ML estimates for real and hypothetical materials (not first-principles results)

Compound & Symmetry & Method & Imaginary part of the interband dielectric function at 5 eV \\
\hline
Th$_5$SiSe$_4$ & Immm & ML-r²SCAN & 7.5 \\
Co$_6$Al$_{36}$Nb$_2$Sr$_3$C & I-4m2 & ML-r²SCAN & 9 \\
intermetallic NbIr$_4$Zn$_2$Ga & P4/mmm & ML-r²SCAN & 11 \\
CaCo$_2$Si$_2$ (calcium cobalt silicide) & I4/mmm & ML-r²SCAN & 6.3 \\
PdGa2Bi & P4/mmm & ML-r²SCAN & 5.2 \\
CuGe$_3$As$_4$ & Pmn2$_1$ & ML-r²SCAN & 12 \\
CaBAl$_2$ & Pnma & ML-r²SCAN & 6.7 \\
RuPt2Ni3 & P4/mmm & ML-r²SCAN & 5.1 \\
intermetallic HfPd$_4$Pt$_4$ & I4/mmm & ML-r²SCAN & 6.8 \\
Pt$_7$Bi$_2$B$_2$ (platinum bismuth boride) & Cmmm & ML-r²SCAN & 9 \\
intermetallic ZrAu$_2$Zn$_3$ & C2/m & ML-r²SCAN & 7.7 \\
SnRu2SiB & P4/mmm & ML-r²SCAN & 13 \\